crystal & space group & method & modulus of hydrostatic compression [GPa] \\
\hline
tetragonal AgInGeSe$_{4}$ & #82 & ML-r²SCAN+rVV10 & 34 \\
monoclinic Ga$_{3}$Te$_{2}$Pd$_{2}$ & #12 & ML-r2SCAN & 56 \\
monoclinic TiNb(PO$_{4}$)$_{2}$ & #12 & ML-r2SCAN & 86 \\
cubic Fe$_{2}$InGe & #221 & ML-r2SCAN & 97 \\
orthorhombic CdNiSiO$_{4}$ & #36 & ML-r²SCAN+U & 138 \\
trigonal MnLiInF$_{6}$ & #149 & ML-r²SCAN+U & 79 \\
orthorhombic Nb$_{14}$RuPd & #65 & ML-r2SCAN & 186 \\
tetragonal Al$_{6}$PdRh & #82 & ML-r2SCAN & 120 \\